Estimated by a model fitted to DFT

## Si, interstitial copper next to a substitutional tantalum dopant
estimated HSE06 hybrid DFT results
remark: shallow levels aren't counted
transition level above valence band (+2/+1): 0.53 eV

## Ge, substitutional zinc dopant next to a substitutional indium dopant
ML-HSE06 hybrid DFT results
remark: shallow levels aren't counted
transition level above valence band (-2/-3): 0.61 eV

## BN [F-43m], Zn on B's site next to interstitial Co
ML-predicted HSE06 hybrid DFT results
remark: shallow levels aren't counted
transition level above valence band (+1/0): 2.73 eV

## 2H-WS₂, titanium atom occupying a tungsten lattice site next to a boron atom occupying a tungsten lattice site
surrogate HSE06 hybrid DFT results
remark: shallow levels aren't counted
transition level above valence band (-2/-3): 1.25 eV

## GaN, zinc atom occupying a gallium lattice site next to a molybdenum atom occupying a gallium lattice site
estimated HSE06 hybrid DFT results
remark: shallow levels aren't counted
transition level above valence band (+1/0): 1.99 eV

## 4H-SiC [P6₃mc], interstitial carbon next to a gold atom occupying a silicon lattice site
ML-HSE06 hybrid DFT results
remark: shallow levels aren't counted
transition level above valence band (+1/0): 1.03 eV

## rhombohedral LaAlO₃, aluminum vacancy next to a beryllium atom occupying an aluminum lattice site
ML-HSE06 hybrid DFT results
remark: shallow levels aren't counted
transition level above valence band (-2/-3): 1.39 eV

## HfO₂ [Pca2₁], yttrium atom occupying a hafnium lattice site next to a lutetium atom occupying a hafnium lattice site
estimated HSE06 hybrid DFT results
remark: shallow levels aren't counted
transition level above valence band (+1/0): 0.48 eV

## beta-Si₃N₄ [P6₃/m], sulfur atom occupying a nitrogen lattice site next to a carbon atom occupying a silicon lattice site
ML-HSE06 hybrid DFT results
remark: shallow levels aren't counted
transition level above valence band (+1/0): 3.13 eV

## InGaZnO₄ [P2/m], interstitial hydrogen next to a lithium atom occupying a gallium lattice site, ordered alloy phase
ML-estimated HSE06 hybrid DFT results
remark: shallow levels aren't counted
transition level above valence band (+1/0): 0.42 eV

## HfZrO₄ [Pc], interstitial iron next to a titanium atom occupying a zirconium lattice site, ordered alloy phase
estimated HSE06 hybrid DFT results
remark: shallow levels aren't counted
transition level above valence band (+2/+1): 2.7 eV

## rutile SnO₂, tin vacancy next to an arsenic atom occupying a tin lattice site
ML-HSE06 hybrid DFT results
remark: shallow levels aren't counted
transition level above valence band (-2/-3): 2.25 eV

## low quartz (SiO₂), silicon vacancy next to a boron atom occupying a silicon lattice site
ML-HSE06 hybrid DFT results
remark: shallow levels aren't counted
transition level above valence band (-1/-2): 4.82 eV

## bixbyite In₂O₃ [Ia3̄], molybdenum atom occupying an indium lattice site next to an iodine atom occupying an oxygen lattice site
ML-HSE06 hybrid DFT results
remark: shallow levels aren't counted
transition level above valence band (+4/+3): 1.2 eV

## ceria (CeO₂), silicon atom occupying a cerium lattice site next to a gallium atom occupying a cerium lattice site
estimated HSE06 hybrid DFT results
remark: shallow levels aren't counted
transition level above valence band (-1/-3): 3.45 eV

## ZnTe [F-43m], Cl on Te's site next to Si on Te's site
ML-predicted HSE06 hybrid DFT results
remark: shallow levels aren't counted
transition level above valence band (+1/-1): 0.42 eV

## AlAs, aluminum vacancy next to a zinc atom occupying an aluminum lattice site
ML-estimated HSE06 hybrid DFT results
remark: shallow levels aren't counted
transition level above valence band (0/-1): 0.39 eV

## zircon (ZrSiO₄), zinc atom occupying a silicon lattice site next to a tin atom occupying a silicon lattice site
estimated HSE06 hybrid DFT results
remark: shallow levels aren't counted
transition level above valence band (+2/+1): 0.01 eV

## AlN, interstitial chromium next to a magnesium atom occupying an aluminum lattice site
ML-HSE06 hybrid DFT results
remark: shallow levels aren't counted
transition level above valence band (+1/0): 2.55 eV

## cubic Y2O3 [Ia-3], F on O's site next to Li on Y's site
estimated HSE06 hybrid DFT results
remark: shallow levels aren't counted
transition level above valence band (+1/0): 0.99 eV

## ZnO, interstitial chlorine next to interstitial carbon
ML-predicted HSE06 hybrid DFT results
remark: shallow levels aren't counted
transition level above valence band (+2/+1): 0.97 eV

## theta-Al₂O₃ [C2/m], interstitial chromium next to a tellurium atom occupying an oxygen lattice site
ML-predicted HSE06 hybrid DFT results
remark: shallow levels aren't counted
transition level above valence band (+4/+3): 0.62 eV

## C [Fd3̄m], substitutional tin dopant next to a substitutional gallium dopant
ML-estimated HSE06 hybrid DFT results
remark: shallow levels aren't counted
transition level above valence band (0/-1): 3.44 eV

## 2H-WSe2 [P63/mmc], Na on W's site next to Sc on W's site
estimated HSE06 hybrid DFT results
remark: shallow levels aren't counted
transition level above valence band (-2/-3): 0.99 eV

## anatase TiO₂ [I4₁/amd], strontium atom occupying a titanium lattice site next to a silicon atom occupying a titanium lattice site
estimated HSE06 hybrid DFT results
remark: shallow levels aren't counted
transition level above valence band (0/-2): 1.58 eV

## monoclinic ZrO₂, selenium atom occupying an oxygen lattice site next to a fluorine atom occupying an oxygen lattice site
ML-HSE06 hybrid DFT results
remark: shallow levels aren't counted
transition level above valence band (0/-1): 5.11 eV

## GaAs, interstitial hydrogen next to an antimony atom occupying a gallium lattice site
surrogate HSE06 hybrid DFT results
remark: shallow levels aren't counted
transition level above valence band (+3/+1): 0.01 eV

## α-BeO, interstitial hydrogen next to interstitial cobalt
ML-predicted HSE06 hybrid DFT results
remark: shallow levels aren't counted
transition level above valence band (-2/-4): 9.52 eV

## β-Ga₂O₃, oxygen vacancy next to an antimony atom occupying a gallium lattice site
ML-HSE06 hybrid DFT results
remark: shallow levels aren't counted
transition level above valence band (+2/+1): 3.29 eV

## hexagonal GeO₂, interstitial chromium next to a tin atom occupying a germanium lattice site
estimated HSE06 hybrid DFT results
remark: shallow levels aren't counted
transition level above valence band (+1/0): 3.75 eV

## fluorite CaF₂, interstitial carbon next to interstitial carbon
ML-estimated HSE06 hybrid DFT results
remark: shallow levels aren't counted
transition level above valence band (+2/+1): 4.38 eV

## zinc-blende SiGe [F4̄3m], interstitial chromium next to a chromium atom occupying a silicon lattice site, ordered alloy phase
ML-predicted HSE06 hybrid DFT results
remark: shallow levels aren't counted
transition level above valence band (+2/+1): 0 eV